Input parameters for GeSi<sub>6</sub>Sn<sub>5</sub>Te<sub>12</sub>: ML-estimated shear modulus = 13 GPa